At the ML-r2SCAN+rVV10 level, amorphous Si50C36N14 at 2.381 g/cm³ (remark: a learned potential made the glass) shows a Young's modulus of elasticity of 182 GPa.
At the ML-r2SCAN+rVV10 level, non-crystalline Ge–Sb–Te–Se (16 at.% Ge, 38 at.% Sb, 22 at.% Te and 24 at.% Se) (remark: a learned potential made the glass) shows a Young's modulus of elasticity of 24.4 GPa.